# A fitted model's guesses for materials that may not exist

ML-r2SCAN predicts that triclinic LaBi11W4Te4O42 [P1] has an ε∞ of 5.44.
ML-r2SCAN with HSE06's shift predicts that melt-quenched amorphous W74B26 (remark: a learned potential made the glass; this method failed a lab check) has a predicted Tauc band gap of 3.13 eV.
ML-r2SCAN predicts that tetragonal CeTiY [I4/mmm] has a ΔEf of 0.13 eV per atom.
ML-r2SCAN gives a Hf3Rh electrode on a-ZrO2 (remark: a learned potential made the glass; this method failed a lab check) an effective gate work function φm,eff of 3.67 eV.
ML-r2SCAN+rVV10 gives glassy ZnO-SnO2-Ga2O3-In2O3 (molar ratio 47.8:41.1:7.8:3.3) (remark: a learned potential made the glass) a modulus of elasticity of 114 GPa.
ML-r2SCAN with HSE06 band edges predicts that the interface between ErGa2 and diamond(001) (remark: this method failed a lab check; 4f levels left out) has a φBn of 4.17 eV.
ML-r2SCAN+rVV10 gives the (10-1) surface plane of monoclinic AuGeSe3 [P2_1/m] a γ_surf of 0.21 J/m^2.
ML-HSE06 predicts that triclinic Si10H12S4 [P-1] has a predicted energy band gap of 3.31 eV.
ML-r2SCAN gives a neutral N monovacancy (VN) in cubic MgZr3N4 [Pm-3m] (under nitrogen-rich conditions) an E_form of 3.89 eV.
ML-r2SCAN+rVV10 with HSE06 band edges gives SrF2(111) with a SrTiN2(001) overlayer a valence band offset Ev(film) − Ev(substrate) of 6.15 eV.
ML-r2SCAN+rVV10 gives Au(111) on Al-ended Ti2AlN(0001) (211 MAX structure) (remark: this method failed a lab check) a reversible work per unit area to separate the interface into two free surfaces of 3.09 J/m^2.
ML-r2SCAN predicts that tetragonal InCoRu6 [P4/nmm] has a B0 of 242 GPa.
ML-r2SCAN gives Al6Zn9Mo15C5 [Pmm2] a predicted energy band gap of 0.00 eV.
ML-HSE06 predicts that FeCo2Be3Si2 [P-1] has a predicted energy band gap of 0.00 eV.
ML-r2SCAN predicts that the (101) surface plane of tetragonal Ti7Pd9 [I4/mmm] has a γ_surf of 1.89 J/m^2.
ML-HSE06 gives Cd2Ga6HgS12 [Fd-3m] a predicted energy band gap of 1.63 eV.